## orthorhombic lanthanum scandate (LaScO3) [Pnma, No. 62]
ML-r2SCAN meta-GGA results
Poisson ratio: 0.28

## tetragonal ZnY5 [P4/mmm, No. 123]
ML-r2SCAN meta-GGA results
Poisson ratio: 0.24

## monoclinic Cr3AgO8 [C2/m, No. 12]
ML-r2SCAN+U results
Poisson ratio: 0.26

## tetragonal lithium cuprate (Li2CuO2) [I4/mmm, No. 139]
ML-r2SCAN meta-GGA results
Poisson ratio: 0.27

## hexagonal GaZr5Sb3 [P63/mcm, No. 193]
ML-r2SCAN meta-GGA results
Poisson ratio: 0.25

## monoclinic Sn4Rh2Y3 [C2/m, No. 12]
ML-r2SCAN meta-GGA results
Poisson ratio: 0.31

## orthorhombic Sc5Si2Te2 [Cmce, No. 64]
ML-r2SCAN meta-GGA results
Poisson ratio: 0.25

## trigonal Pt2LaCaAs2 [P-3m1, No. 164]
ML-r2SCAN meta-GGA results
Poisson ratio: 0.32

## monoclinic Ba3SiO [C2/m, No. 12]
ML-r2SCAN meta-GGA results
Poisson ratio: 0.30

## hexagonal RaZnCO3F2 [P63/m, No. 176]
ML-r2SCAN meta-GGA results
Poisson ratio: 0.29

## cubic GaNbAu2 [Fm-3m, No. 225]
ML-r2SCAN meta-GGA results
Poisson ratio: 0.44

## orthorhombic NiCu3 [Cmcm, No. 63]
ML-r2SCAN meta-GGA results
Poisson ratio: 0.35